# Output of a DFT surrogate for real and hypothetical materials (not first-principles results)

Zn2SeS(113) slab [P-4m2, tetragonal] | ML-r2SCAN+rVV10 | surface energy γ 0.7 J/m²